Machine-learning estimates, not calculations

| Formula | Method | Remark | Work of separation [J/m²] |
|---|---|---|---|
| Mo2B (101) [I4/mcm] covered by Au (100) [Fm-3m] | estimated r2SCAN+rVV10 | - | 3.47 |
| Pm-3n Nb3Au(111) on Pm-3m NbRh3(100) | estimated r2SCAN+rVV10 | - | 4.68 |
| Ti4O5 (101) [I4/m] covered by Ag (111) [Fm-3m] | estimated r2SCAN+rVV10 | - | 2.24 |
| R-3m RbSmO2(10-11) on P63/mmc CaIn2P2(0001) | estimated r2SCAN+rVV10 | - | 0.74 |
| Rh(001) on WO3(010) (monoclinic tungsten trioxide structure) | estimated r2SCAN+rVV10 | this method failed a lab check: a work of adhesion's change between two substrates | 0.94 |
| BaCu4S3 (010) [Cmcm] covered by SrSb2O6 (10-11) [P-31m] | estimated r2SCAN+rVV10 | - | 0.88 |
| Ga2O3 (100) [C2/m] covered by Ge (110) [Fd-3m] | estimated r2SCAN+rVV10 | - | 0.46 |
| NbGa3 (112) [I4/mmm] covered by Cu3Al (001) [Pmmn] | estimated r2SCAN+rVV10 | - | 2.78 |
| Au (111) [Fm-3m] covered by YGe3 (021) [Cmcm] | estimated r2SCAN+rVV10 | - | 1.97 |
| Nb3S4 (10-10) [P63/m] covered by Mg (0001) [P63/mmc] | estimated r2SCAN+rVV10 | - | 1.23 |
| P63/mmc CuScO2(11-20) on Pmc21 AlInN2(100) [wurtzite (11-20)] | estimated r2SCAN+rVV10 | - | 1.83 |
| YPd3 (100) [Pm-3m] covered by LaGa2 (10-12) [P6/mmm] | estimated r2SCAN+rVV10 | - | 2.99 |
| GaAsO4 (01-12) [P3121] covered by CrSBr (001) [Pmmn] | estimated r2SCAN+rVV10 | - | 0.17 |
| Pm-3m Ba3SnO(100) on P-3m1 Nd2O2Se(01-11) | estimated r2SCAN+rVV10 | this method failed a lab check: work of separation | 0.98 |
| SiO2 (100) [P41212] covered by MgCu2 (110) [Fd-3m] | estimated r2SCAN+rVV10 | this method failed a lab check: work of separation | 2.82 |
| R-3m PdCoO2(0001) on I-42d SiO2(001) | estimated r2SCAN+rVV10 | this method failed a lab check: work of separation | 2.45 |
| Sc2C (0001) [P-3m1] covered by MgCu2 (111) [Fd-3m] | estimated r2SCAN+rVV10 | - | 3.06 |
| Pr2O2Te (101) [I4/mmm] covered by KO (010) [Cmce] | estimated r2SCAN+rVV10 | - | 0.87 |
| InGaN2 (010) [Pmc21] [wurtzite (10-10)] covered by BeTe (110) [F-43m] | estimated r2SCAN+rVV10 | - | 1.95 |
| P4/mbm Nb3B2(111) on C2/m Y2Si2O7(010) | estimated r2SCAN+rVV10 | this method failed a lab check: work of separation | 1.52 |
| P6/mmm BaAg5(10-10) on I-42d CuGaTe2(103) | estimated r2SCAN+rVV10 | this method failed a lab check: work of separation | 1.38 |
| Mg(0001) on Ta2O5(110) (B-type pentoxide structure) | estimated r2SCAN+rVV10 | this method failed a lab check: a work of adhesion's change between two substrates | 1.19 |
| YCu5 (0001) [P6/mmm] covered by YB2 (10-11) [P6/mmm] | estimated r2SCAN+rVV10 | - | 2.7 |
| I4/mmm VNi3(001) on F-43m CuBr(100) | estimated r2SCAN+rVV10 | this method failed a lab check: work of separation | 2.08 |
| Cmcm LaRh(010) on I4/mcm Cr5B3(112) | estimated r2SCAN+rVV10 | - | 2.74 |
| Sc2Te3 (001) [Fddd] covered by BaMg2Bi2 (0001) [P-3m1] | estimated r2SCAN+rVV10 | - | 0.56 |
| KZnF3 (100) [Pm-3m] covered by Zr3AlN (001) [Cmcm] | estimated r2SCAN+rVV10 | this method failed a lab check: work of separation | 1.89 |
| Pb (111) on top of MnP-type IrSi (011) | estimated r2SCAN+rVV10 | this method has passed no lab check, and failed one on pairs that react | 1.53 |
| Rb2PtCl6 (111) [Fm-3m] covered by CrSb (0001) [P63/mmc] | estimated r2SCAN+rVV10 | this method failed a lab check: work of separation | 1.34 |
| La10Si8O3 (10-10) [P6/mmm] covered by CoSn (0001) [P6/mmm] | estimated r2SCAN+rVV10 | - | 2.93 |
| R-3m Ti8C5(01-15) on Pm-3m LaPd3(111) | estimated r2SCAN+rVV10 | - | 3.27 |
| LaZn5 (11-21) [P6/mmm] covered by W2C (111) [Pbcn] | estimated r2SCAN+rVV10 | - | 3.41 |